Surrogate-model predictions

lead(001) on ruthenium dioxide (100)
functional: ML-predicted r²SCAN+rVV10
remark: this method has passed no lab check, and failed one on pairs that react
work of separation (WoS): 1.18 J m-2

lead(001) on niobium monoxide (110)
functional: ML-predicted r²SCAN+rVV10
remark: this method has passed no lab check, and failed one on pairs that react
work of separation (WoS): 1.79 J m-2

VTc(110) (Pm-3m) grown on molybdenum digermanide (001) (Pnma)
functional: ML-predicted r²SCAN+rVV10
work of interfacial separation: 4.08 J m-2

tungsten diselenide (0001) (P6_3/mmc) grown on strontium bismuth tantalate (110) (Cmc2_1)
functional: ML-predicted r²SCAN+rVV10
work of interfacial separation: 0.33 J m-2